Surrogate-model predictions for possibly hypothetical materials (not simulated directly).

Compound, Space group, System, Method, Result
lithium borofluoride (LiBF4), "P-4c2, No. 116", T/K = 300, ML-r²SCAN, lattice thermal conductivity without isotope scattering 2.05 W/m-K
CdRbAs, "P63/mmc, No. 194", temperature: 300, ML-r²SCAN+rVV10, "isotope-pure κph at T = 300 K, averaged over directions (BTE, r2SCAN) 2.21 W/m-K"